FeAs on top of AlGaN2(10-10) by ML-r2SCAN with HSE06 band edges (remark: this method failed a lab check) -> Φ_Bn 1.78 eV
ZrNi2Si2 on top of GaN(10-10) by ML-r2SCAN with HSE06 band edges (remark: this method failed a lab check) -> Φ_Bn 0.70 eV
Nb3Au on top of CdTe(110) by ML-r2SCAN with HSE06 band edges (remark: this method failed a lab check) -> Φ_Bn 0.05 eV
Nb5Si3 on top of AlGaAs2(001) by ML-r2SCAN with HSE06 band edges (remark: this method failed a lab check) -> Φ_Bn 0.87 eV
Ti2Cu3 on Si(001), with segregated W by ML-r2SCAN with HSE06 band edges (remark: this method failed a lab check) -> Φ_Bn 0.35 eV
IrO2 on diamond(001) by ML-r2SCAN with HSE06 band edges (remark: this method failed a lab check) -> Φ_Bn 4.03 eV
Hf3Si2 on top of diamond(111) by ML-r2SCAN with HSE06 band edges (remark: this method failed a lab check) -> Φ_Bn 4.10 eV
ScPt3 on BP(001) by ML-r2SCAN with HSE06 band edges (remark: this method failed a lab check) -> Φ_Bn 1.09 eV
Ta3B4 on top of α-Ga2O3(0001) by ML-r2SCAN with HSE06 band edges (remark: this method failed a lab check) -> Φ_Bn 0.41 eV
Mo8P5 on top of Ga2AsP(001) by ML-r2SCAN with HSE06 band edges (remark: this method failed a lab check) -> Φ_Bn 1.12 eV
WB2 on top of 4H-SiC(0001) by ML-r2SCAN with HSE06 band edges (remark: this method failed a lab check) -> Φ_Bn 0.98 eV
Mo3Ga on top of AlN(0001) by ML-r2SCAN with HSE06 band edges (remark: this method failed a lab check) -> Φ_Bn 2.37 eV
Ti3Rh5 on top of GaAs(001) by ML-r2SCAN with HSE06 band edges (remark: this method failed a lab check) -> Φ_Bn 0.60 eV
Rh2Sn on top of Ge(111) by ML-r2SCAN with HSE06 band edges (remark: this method failed a lab check) -> Φ_Bn 0.68 eV
Ni2Si on top of 6H-SiC(0001) by ML-r2SCAN with HSE06 band edges (remark: this method failed a lab check) -> Φ_Bn 1.28 eV
CoAl on top of Si(110), with Te segregation by ML-r2SCAN with HSE06 band edges (remark: this method failed a lab check) -> Φ_Bn 0.25 eV
LaZn on top of GaSb(001) by ML-r2SCAN with HSE06 band edges (remark: this method failed a lab check) -> Φ_Bn 0.04 eV
Er2Pt on 6H-SiC(000-1) by ML-r2SCAN with HSE06 band edges (remark: this method failed a lab check; 4f levels left out) -> Φ_Bn 1.53 eV
NiSi2 on top of diamond(001) by ML-r2SCAN with HSE06 band edges (remark: this method failed a lab check) -> Φ_Bn 4.56 eV
NbIr3 on top of CdZnTe2(110) by ML-r2SCAN with HSE06 band edges (remark: this method failed a lab check) -> Φ_Bn 0.53 eV
Ti5Te4 on SiGe(110) by ML-r2SCAN with HSE06 band edges (remark: this method failed a lab check) -> Φ_Bn 0.67 eV
RhSb on top of GaN(000-1) by ML-r2SCAN with HSE06 band edges (remark: this method failed a lab check) -> Φ_Bn 1.66 eV
TiRu on GaN(0001) by ML-r2SCAN with HSE06 band edges (remark: this method failed a lab check) -> Φ_Bn 0.49 eV
Fe3Si on top of Ge(110) by ML-r2SCAN with HSE06 band edges (remark: this method failed a lab check) -> Φ_Bn 0.47 eV
PdSn3 on top of Si(111) by ML-r2SCAN with HSE06 band edges (remark: this method failed a lab check) -> Φ_Bn 0.69 eV
Zr3Au on top of Ga2AsP(001) by ML-r2SCAN with HSE06 band edges (remark: this method failed a lab check) -> Φ_Bn 0.84 eV
PtSn2 on top of SiGe(110) by ML-r2SCAN with HSE06 band edges (remark: this method failed a lab check) -> Φ_Bn 0.83 eV
Sc5Si3 on Si(110), with segregated Li by ML-r2SCAN with HSE06 band edges (remark: this method failed a lab check) -> Φ_Bn 0.20 eV
IrTe2 on top of β-Ga2O3(001) by ML-r2SCAN with HSE06 band edges (remark: this method failed a lab check) -> Φ_Bn 1.25 eV
AgZn on top of Si(111), with Sb segregation by ML-r2SCAN with HSE06 band edges (remark: this method failed a lab check) -> Φ_Bn 0.50 eV
ErS on α-Ga2O3(0001) by ML-r2SCAN with HSE06 band edges (remark: this method failed a lab check; 4f levels left out) -> Φ_Bn 0.11 eV
Pd5B2 on top of β-Ga2O3(-201) by ML-r2SCAN with HSE06 band edges (remark: this method failed a lab check) -> Φ_Bn 0.32 eV